ML estimates for materials that may not exist (not simulated directly):

According to ML-r2SCAN+rVV10 with HSE06 band edges, the cubic YZn (110)/half-Heusler ZrRuSb (110) contact (remark: this method failed a lab check) has a Schottky barrier Φn of 0.44 eV.
According to ML-r2SCAN+rVV10 with HSE06 band edges, the L12 ScRh3 (110)/hexagonal GaN (10-10) contact (remark: this method failed a lab check) has a Schottky barrier Φn of 1.29 eV.
According to ML-r2SCAN+rVV10 with HSE06 band edges, Fm-3m ScAs(100) on Pmc21 AlGaN2(010) [wurtzite (10-10)] (remark: this method failed a lab check) has a Schottky barrier Φn of 1.98 eV.
According to ML-r2SCAN+rVV10 with HSE06 band edges, Pm-3m Sr3SnO(100) on I4/mcm KInTe2(110), fit 2 (remark: this method failed a lab check) has a Schottky barrier Φn of -0.01 eV.